Co<sub>4</sub>Mn<sub>2</sub>Mg<sub>31</sub>S<sub>39</sub> in Pmc2<sub>1</sub>, No. 26 / ML-r²SCAN+rVV10 / elastic tensor component C<sub>13</sub> 43 GPa
AgPdAs<sub>2</sub> in P-3m1, No. 164 / ML-DFT-r2SCAN / elastic tensor component C<sub>13</sub> 80 GPa
MnHf3S6 in P3221 / ML-DFT-r2SCAN / elastic tensor component C<sub>13</sub> 31 GPa
SnPd<sub>6</sub>Zr in P4/mmm, No. 123 / ML-DFT-r2SCAN / elastic tensor component C<sub>13</sub> 138 GPa
ScVNi2Au2 in Pmn21 / ML-DFT-r2SCAN / elastic tensor component C<sub>13</sub> 111 GPa
CoO<sub>3</sub> in R-3c, No. 167 / ML-DFT-r2SCAN / elastic tensor component C<sub>13</sub> 72 GPa
AgPtLa<sub>6</sub> in I4/mmm, No. 139 / ML-DFT-r2SCAN / elastic tensor component C<sub>13</sub> 27 GPa
V<sub>4</sub>TiY<sub>3</sub> in Imm2, No. 44 / ML-DFT-r2SCAN / elastic tensor component C<sub>13</sub> 44 GPa
Zn<sub>3</sub>LaCa<sub>2</sub> in Pmmn, No. 59 / ML-DFT-r2SCAN / elastic tensor component C<sub>13</sub> 25 GPa
NiNb<sub>4</sub>Ti<sub>2</sub>CaO<sub>16</sub> in R3m, No. 160 / ML-DFT-r2SCAN / elastic tensor component C<sub>13</sub> 106 GPa
Cr<sub>3</sub>TaLuO<sub>8</sub> in C222, No. 21 / ML-DFT-r2SCAN / elastic tensor component C<sub>13</sub> 110 GPa
Al<sub>3</sub>Ru<sub>2</sub>PdZrSc<sub>2</sub> in Amm2, No. 38 / ML-DFT-r2SCAN / elastic tensor component C<sub>13</sub> 122 GPa